Estimates for ideal, clean interfaces

ML-predicted r²SCAN+rVV10 gives a film of Rh(111) on Mo-ended Mo2B(001) (remark: this method has passed no lab check, and failed one on pairs that react) a work of separation of 5.8 J m-2. ML-predicted r²SCAN+rVV10 gives TmAu(111) on a ZnTe(100) substrate (remark: this method failed a lab check: work of separation) a work of separation of 1.8 J m-2. ML-predicted r²SCAN+rVV10 gives ZnAl2O4(100) on a ZnSnP2(100) substrate a work of separation of 1.6 J m-2. ML-predicted r²SCAN+rVV10 gives Sr(10-10) on a SrMg2Bi2(10-11) substrate (remark: this method failed a lab check: work of separation) a work of separation of 0.7 J m-2.